{"formula": "LiCuBe₄ intermetallic", "sg": "F-43m", "xc": "ML-r2SCAN", "lowest volume plasmon energy Ep [eV]": 16}
{"formula": "Y₂Pd₂Ga intermetallic", "sg": "Immm", "xc": "ML-r2SCAN", "lowest volume plasmon energy Ep [eV]": 13}
{"formula": "NiIrAu₂ intermetallic", "sg": "P4/mmm", "xc": "ML-r2SCAN", "lowest volume plasmon energy Ep [eV]": 21}
{"formula": "Mn4CoGe3", "sg": "Pmm2", "xc": "ML-r2SCAN", "lowest volume plasmon energy Ep [eV]": 18}
{"formula": "MnAu₆In intermetallic", "sg": "P4/mmm", "xc": "ML-r2SCAN", "lowest volume plasmon energy Ep [eV]": 14}
{"formula": "Ag1 Al1 Hf2 Mn1 Zn2", "sg": "P-1", "xc": "ML-r2SCAN", "lowest volume plasmon energy Ep [eV]": 15}
{"formula": "ZrAuAl intermetallic", "sg": "P6₃mc", "xc": "ML-r2SCAN", "lowest volume plasmon energy Ep [eV]": 15}
{"formula": "ScIrIn₅ intermetallic", "sg": "P4/mmm", "xc": "ML-r2SCAN", "lowest volume plasmon energy Ep [eV]": 12}
{"formula": "LaIr₅Ge₂ (lanthanum iridium germanide)", "sg": "Immm", "xc": "ML-r2SCAN", "lowest volume plasmon energy Ep [eV]": 18}
{"formula": "Au5Ga2SiB2", "sg": "P4/mbm", "xc": "ML-r2SCAN", "lowest volume plasmon energy Ep [eV]": 13}
{"formula": "La₂Ir₃ZnAl₄ intermetallic", "sg": "P-4m2", "xc": "ML-r2SCAN", "lowest volume plasmon energy Ep [eV]": 15}
{"formula": "Ca₃AuMg₂ intermetallic", "sg": "P4/mmm", "xc": "ML-r2SCAN", "lowest volume plasmon energy Ep [eV]": 10}